A fitted model's guesses for materials that may not exist (not calculations)

With ML-r2SCAN meta-GGA, we obtain for Ca2MgIr3Ga4 (#115) an optical dielectric constant (imaginary part, 633 nm) of 16.6. With ML-r2SCAN meta-GGA, we obtain for LiCd2InS4 (I-42m) a 33 component of the elastic stiffness tensor in Voigt notation of 59 GPa. Calculations on SrAuHo2 (#166) with ML-r2SCAN meta-GGA yield a density of electronic states at εF of 0.84 per eV per atom. Calculations on Ag3Sc3HfS8 (#12) with ML-r²SCAN+SOC yield a spin-splitting energy ΔE (CB) of 0.0 meV.